About these data: all values are estimated by a machine-learned model of the named method and are neither calculated nor measured. Some random noise has been added.

When a vacancy of C next to Te on C's site in 4H-SiC (P63mc) is treated with surrogate hybrid DFT (HSE06), the pairing energy (neutral defects, positive = bound) is 2.8 eV.
For the Eb (neutral defects, > 0 is attractive) for a defect pair of a Sc interstitial defect and a N interstitial defect (Sc_i–N_i) in hafnium oxide (Pca21, #29), the surrogate hybrid DFT (HSE06) value is 4.91 eV.
Our surrogate DFT (r2SCAN) estimate of the best-site segregation energy (interface minus semiconductor interior) for the Ni_i defect at the Ge(001) face beneath a layer of Cr (remark: an idealized interface) is -2.9 eV.
For the (Be_Si + S_Si) complex in zinc-blende Si₀.₅Ge₀.₅ (an ordered alloy), we find the surrogate hybrid DFT (HSE06) binding energy (positive if they attract) (between neutral defects) to be about 2.21 eV.
